Machine-learning estimates, not calculations

w-aluminum nitride, complex of a germanium dopant on an aluminum site and lithium at an interstitial site; surrogate HSE06; E_bind (energy released on pairing) for Ge(Al)[+] + Li(i)[+] → (Ge(Al)–Li(i))[2+]: -0.55 eV
4H-silicon carbide, complex of a manganese dopant on a silicon site and oxygen at an interstitial site; ML-HSE06; E_bind (energy released on pairing) for Mn(Si)[-] + O(i)[0] → (Mn(Si)–O(i))[-]: 0.9 eV